Approximate values: calculated results with some random noise added.

What does approximate HSE06 give for the energy barrier for migration along [0 1 0] of Si migration by the interstitial mechanism in InGaZnO4 (P2/m, ordered crystalline, charge +4) (remark: In r2SCAN a form with the displaced host atom further from the guest, or the host further rearranged, lies up to 0.4 eV below the lowest compact form)? about 2.01 eV.
If you need the energy barrier for migration along [0 0 1] for Zr migration by the interstitial mechanism in SiO2 (P3221, α-quartz, charge +2, unpaired electrons: 2), approximate r²SCAN gives 0.40 eV.
The approximate r²SCAN barrier to long-range migration in three dimensions for interstitial Cu (Cuᵢ) diffusion in diamond-cubic germanium (Fd3̄m, q = +1) (remark: The lowest form's or the saddle's largest moves, in the smaller cell and then in HSE06, add up to over 0.8 Å, so HSE06's value is less sure) is about 0.2 eV.
Approximate HSE06 puts the migration barrier within the (0 0 1) plane for interstitial Au (Auᵢ) diffusion in bulk 2H-tungsten(IV) selenide (P6₃/mmc, q = +1) (remark: r2SCAN's barrier changed by -0.12 eV from the smaller supercell to the larger, so it may not be converged in the cell's size) at about 0.64 eV.
Approximate r²SCAN predicts the migration barrier within the (0 0 1) plane for interstitial Na (Naᵢ) diffusion in hexagonal lanthanum sesquioxide (P3̄m1, q = +1) to be about 1.13 eV.
For diffusion of Se-site S via Se vacancies in zinc-blende ZnSe (F4̄3m, q = 0), the approximate HSE06 barrier to long-range migration in three dimensions is about 2.26 eV.
Note that the approximate HSE06 barrier to long-range migration in three dimensions for interstitial Na (Naᵢ) diffusion in 3C-carborundum (F4̄3m, q = +1) is 2.4 eV.
The barrier to long-range migration in three dimensions for Cl migration by the vacancy mechanism in In2O3 (Ia-3, bixbyite, on O's site, paired with a vacancy of O, charge +3), according to approximate r²SCAN, is about 1.9 eV.
The approximate r²SCAN value of the barrier to long-range migration in three dimensions for interstitial N (Nᵢ) diffusion in bcc elemental tantalum (Im3̄m) is about 1.59 eV.
Applied to diffusion of Si-site In via Si vacancies in diamond-cubic elemental silicon (Fd3̄m, q = 0, unpaired electrons: 1), approximate HSE06 gives the barrier to long-range migration in three dimensions as about 2.2 eV.
[approximate r²SCAN] The migration barrier within the (0 0 1) plane for interstitial Sn (Snᵢ) diffusion in bulk 2H-tungsten(IV) selenide (P6₃/mmc, q = +2) (remark: r2SCAN's barrier changed by -0.26 eV from the smaller supercell to the larger, so it may not be converged in the cell's size) is 1.48 eV.
System: interstitial Fe (Feᵢ) diffusion in wurtzite zinc monoxide (P6₃mc, q = +3, unpaired electrons: 5) (remark: In r2SCAN a form with the displaced host atom further from the guest, or the host further rearranged, lies up to 0.3 eV below the lowest compact form); functional: approximate HSE06; migration barrier within the (0 0 1) plane: about 1.25 eV.
The entry for P migration by the interstitial mechanism in InGaAs2 (P-4m2, ordered zinc-blende, charge +1) records the approximate r²SCAN migration barrier within the (0 0 1) plane as 0.55 eV.
The migration barrier within the (0 0 1) plane that approximate HSE06 assigns to interstitial Ta (Taᵢ) diffusion in wurtzite beryllium monoxide (P6₃mc, q = +2, unpaired electrons: 1) is 1.96 eV.
